Estimates, from a fitted model

# ML-estimated Young's modulus [GPa]; ML-estimated highest phonon frequency [cm⁻¹]; ML-estimated formation enthalpy [eV per atom]; ML-estimated total thermal conductivity [W/(cm K)]; ML-estimated volume per atom [Å^3]
Hf0.94Zr0.06C0.97: 441 544 -1.09 0.328 12.8
Ti3Ta2Co5: 187 269 -0.36 0.223 13.8
V2Ge0.55P0.45C: 306 686 -0.62 0.256 11.4
Ti0.9Nb0.1C: 469 683 -0.96 0.353 10.6
Er2Ni2S [Immm]: 108 308 -1.03 0.137 18.1
Se0.04V0.96O1.01: 227 510 -2.28 0.097 9.7
Ni2B4O: 260 1045 -0.59 0.279 8.0
C3CoNbZr: 367 795 -0.54 0.135 10.8
Ba3MnRu2O9 [P63/mmc]: 134 723 -2.27 0.0168 13.5
Nb4NiSi3 [I4/mcm]: 299 476 -0.68 0.177 15.0
MnFe2 [Immm]: 207 303 -0.02 0.198 12.1
AgLa2Si2Ge4: 113 331 -0.54 0.155 21
Sn0.92Ti0.08O2: 258 796 -2.07 0.322 11.8
HfZrCN: 439 622 -1.60 0.51 12.2
Fe0.97Ni0.03: 198 308 0.01 0.68 11.8
Ca2MnH5C4N9: 64 3014 -0.43 0.0294 11.0
VNi8: 238 290 -0.09 0.358 11.0
Gd2Co5 [P2_1/c]: 107 273 -0.19 0.119 15.6
Sr2TbSbO6: 183 735 -3.02 0.0260 14.2
CeSbO4: 151 741 -2.70 0.0422 13.9
Mo2AlC: 280 618 -0.23 0.275 13.0
HfSiMo: 284 417 -0.72 0.191 16.3